BaMg6O11 (space group P63/mmc) (at 300 K) was studied in ML-r2SCAN+U, where its median speed (heat carriers) equals 3.7 km/s.
Within ML-r2SCAN+rVV10, Sb(0001) on Li3PO4(110) (lithiophosphate structure) is found to have a spacing of 3.0 Å.
Within ML-DFT (r2SCAN), Na3Hg2ZnI9 (space group P-3m1) is found to have an electron mass (in the ab plane) of 0.27 m_e.
La2Cu3Zn4Sb (space group P-4m2) was studied in ML-DFT (r2SCAN), where its interband ε2 (2 eV) equals 18.
Na4MgCoO6 (space group C2) was studied in ML-r2SCAN+U shifted to the HSE06 gap, where its onset of direct absorption at 1 per μm equals 2.2 eV.
Within ML-DFT (r2SCAN), Li16Ba6N (space group Im-3m) (remark: probably metallic, and in good metals electrons carry most of the heat) is found to have a minimum lattice thermal conductivity of 0.38 W/(m K).
Within ML-r2SCAN+rVV10 shifted to the HSE06 gap, PbInCl4 (space group P-1) is found to have an efficiency of an ideal solar cell 0.5 μm thick by direct absorption of 0 %.
NaP4O6(N3) (space group P6/mmm) was studied in ML-r2SCAN shifted to the HSE06 gap, where its birefringence at 589 nm equals 0.07.
ZrC2O4 (space group P2_1/c) was studied in ML-r2SCAN+U, where its highest longitudinal phonon frequency at gamma equals 1733 cm-1.
Ca8CuGe6Au (space group P-1) was studied in ML-DFT (r2SCAN), where its density equals 4.3 g/cm³.
Within ML-r2SCAN+rVV10 shifted to the HSE06 gap, AgLiGa2Cl8 (space group R-3) is found to have an onset of direct absorption at 10 per μm of 6.2 eV.
Mg8CoAg2 (space group C2/m) was studied in ML-DFT (r2SCAN) (remark: probably metallic, and in good metals electrons carry most of the heat), where its minimum lattice thermal conductivity equals 0.78 W/(m K).